Predictions of a model fitted to DFT for materials that may not exist:

Formula & Symmetry & Functional & Density-of-states mass m$_{d}$* for holes [m_0] \\
\hline
Cd$_{3}$Bi$_{2}$Te$_{6}$ & R-3m & ML-r²SCAN+rVV10 & 1.16 \\
Rb$_{3}$Cd$_{2}$F$_{7}$ & P-1 & ML-r2SCAN & 6.9 \\
SrPb$_{3}$F$_{8}$ & I4/mmm & ML-r2SCAN & 9.5 \\
K$_{3}$YGd$_{2}$S$_{6}$ & C2/m & ML-r²SCAN+rVV10 & 2.08 \\
MgMnO$_{2}$ & Pmmn & ML-r²SCAN+U & 5.4 \\
LiSr$_{2}$ReO$_{6}$ & Fm-3m & ML-r2SCAN & 8.5 \\
NaPuO2(VO4) & P3 & ML-r2SCAN & 8.6 \\
Ra$_{2}$TlNbO$_{6}$ & I4/mmm & ML-r²SCAN+U & 4.3 \\
Sc$_{2}$Sb$_{2}$H$_{20}$C$_{15}$O$_{11}$ & P1 & ML-r²SCAN+rVV10 & 8.1 \\
Ra5Ag2F12 & C2/m & ML-r2SCAN & 17.9 \\
Ba5In4Se4S7 & Imm2 & ML-r²SCAN+rVV10 & 1.70 \\
Ca$_{2}$AgMoO$_{6}$ & P2$_{1}$/c & ML-r2SCAN & 5.5 \\
SrLiEuCuF$_{8}$ & I422 & ML-r2SCAN & 15.8 \\
BaCaZr$_{2}$O$_{6}$ & P4/mmm & ML-r2SCAN & 5.5 \\
Tl2CeCl8 & C2/m & ML-r²SCAN+rVV10 & 6.3 \\
C$_{13}$H$_{12}$CrO$_{5}$ & P-1 & ML-r²SCAN+rVV10 & 20.2 \\